ML estimates for possibly hypothetical materials (not simulated directly):

Hf₃O₃N₂ (space group Cm) by ML-HSE06 hybrid DFT => clamped-ion dielectric permittivity ε(∞) 4.8
MgZrN2 (space group R-3m), neutral Mg vacancy, Mg-rich by ML-r2SCAN meta-GGA => defect formation enthalpy ΔH_f 6.1 eV
TiN (001) in contact with scheelite-structured LiYF₄ (112) by ML-r2SCAN+rVV10 (remark: this method failed a lab check) => W_sep 0.7 J/m²
RaCaGaF7 (space group P2/c) by ML-r2SCAN meta-GGA => formation energy per atom -3.7 eV/atom
MnNi6Al (space group P4/mmm) by ML-DFT (PBEsol) => room-temperature resistivity 7 micro-ohm cm
Mg₄Si₃SeO₁₂ (space group Cmm2) by ML-r2SCAN meta-GGA => clamped-ion permittivity ε_∞ computed with the r2SCAN functional 3.0
(101̄)-oriented Ti₂Pr₆O₆S₇ surface (space group P2₁/m), from the bulk band edges by ML-HSE06 hybrid DFT (remark: 4f levels left out) => VBM depth below vacuum 5.6 eV
CdAu₃Rh₂Zr₃ (space group Cm) by ML-r2SCAN meta-GGA => estimated E_gap 0.0 eV
MnBa₂Ge₂O₇ (space group P4̄2₁m) by ML-r2SCAN+U => formation energy per atom -2.5 eV/atom
Ca₃NaSiS₃ (space group Pban), Si-on-Ca antisite (SiCa) by ML-r2SCAN+rVV10 with HSE06 band edges (remark: further charges may be stable) => (1+/0) defect level above the top of the valence band 0.5 eV
TiS2 (space group R-3m), interstitial H by an ML model of the study of a defect (r2SCAN+rVV10, against HSE06's band edges) (remark: further charges may be stable) => defect formation energy at mid-gap under the most favorable growth conditions 0.8 eV
K₀.₅Ag₀.₅SbO₃/SrZrO₃ heterostructure, strained to SrZrO₃ (001) by an ML model of a dielectric-dependent hybrid + spin-orbit coupling (remark: this method failed a lab check) => electron barrier from K₀.₅Ag₀.₅SbO₃ into SrZrO₃ 3.9 eV
ZrGe/AlGaN₂ (101̄0) metal-semiconductor junction by ML-r2SCAN meta-GGA => interface energy per unit area 1.0 J/m²
CsRbSn2P2 (space group P21/m), (100) surface, from the bulk band edges by ML-HSE06 hybrid DFT => VBM depth below vacuum 2.5 eV
fcc Ga, dilute In dopant by ML-r2SCAN meta-GGA => solution energy E_sol (elemental solute reference) 0.5 eV
AcFeNiGe2 (space group I-4m2) by ML-r2SCAN meta-GGA => formation energy per atom -0.5 eV/atom
Ba₈As₄OF₂ (space group I4/mmm) by ML-r2SCAN+rVV10 => estimated E_gap 0.9 eV
Ca (space group Im-3m), dilute Al solute by ML-r2SCAN meta-GGA => solution energy E_sol (elemental solute reference) 0.0 eV
graphite/single-layer WS₂ contact by ML-r2SCAN+rVV10 => ideal work of separation (unrelaxed) 0.3 J/m²
Hg₈CuMg₁₁CaO₂₁ (space group C2/m) by ML-HSE06 hybrid DFT => estimated E_gap 2.7 eV
Al₃Cd₂Be₁₂Au₁₆Cu₂Ir₁₀ (space group Cm) by ML-r2SCAN meta-GGA => G 60 GPa
TaSnAuBaO₆ (space group F4̄3m) by ML-HSE06 hybrid DFT => clamped-ion dielectric permittivity ε(∞) 4.9
ZrKH₂I₈ (space group P1̄) by ML-r2SCAN+rVV10 => estimated E_gap 1.4 eV
AsO₂ (space group I4₁/a) by ML-r2SCAN meta-GGA => mean linear CTE at room temperature 13 10⁻⁶/K